Approximate values from a learned model (not calculations):

Compound & Space group & System & Method & Remark & Result \\
\hline
Cu$_{6}$Sn$_{5}$ (100) covered by CoGa (110) & - & - & ML-r2SCAN+rVV10 & - & contact potential difference Φ(CoGa) − Φ(Cu$_{6}$Sn$_{5}$) 0.5 eV \\
triclinic Fe$_{2}$Ti$_{3}$P$_{6}$O$_{24}$Te & #1 & - & ML-r2SCAN+U shifted to the HSE06 gap & - & optical constant n at 589 nm 1.9 \\
Si–Zr–O glass (19.7 at.% Si, 13.7 at.% Zr and 66.7 at.% O) & - & - & ML-r2SCAN+rVV10 & a learned potential made the glass & average number of nearest neighbors per cation 4.8 \\
rhombohedral GeSCN & #160 & - & ML-r²SCAN & - & largest piezoelectric energy harvesting (PEH) figure of merit 0.7 GPa \\
rhombohedral Ta$_{2}$Nb$_{2}$Ge$_{12}$PdPt & #160 & - & ML-r2SCAN+rVV10 & - & energy of the lowest plasmon mode 19 eV \\
monoclinic YTaO$_{4}$ (yttrium tantalate) & #13 & Al$_{\mathrm{Y}}$ center, in the growth environment that most promotes this defect & ML-r2SCAN with HSE06 band edges & further charges may be stable & defect formation energy at the valence band maximum (q = 0) 1.8 eV \\
monoclinic RuO(NO$_{3}$)$_{2}$ & #12 & - & ML-r2SCAN+rVV10 & - & net spin moment 0.00 μ_B/atom \\
tetragonal tantalum tungsten boride Ta$_{2}$WB$_{2}$ & #127 & - & ML-r²SCAN & - & longitudinal wave velocity 6.2 km/s \\
tetragonal Ta$_{2}$Ni$_{6}$Ag$_{4}$PdPt$_{3}$ & #81 & - & ML-r²SCAN & - & RMS Fermi velocity 2.9 ×10⁵ m/s \\
rhombohedral lithium erbium sulfide LiErS$_{2}$ & #166 & temperature: 300 K & ML-r²SCAN & - & frequency at 90% cumulative lattice thermal conductivity 155 cm⁻¹ \\
tetragonal potassium scandium oxide KScO$_{2}$ & #122 & Ag$_{\mathrm{K}}$ center, in the growth environment that most promotes this defect & ML-r2SCAN with HSE06 band edges & further charges may be stable & defect formation energy at the valence band maximum (q = 0) 0.4 eV \\
orthorhombic potassium lithium aluminum arsenide K$_{2}$LiAlAs$_{2}$ & #72 & - & ML-r2SCAN + SOC & - & conduction-band spin-splitting coefficient α 0.000 eV Å \\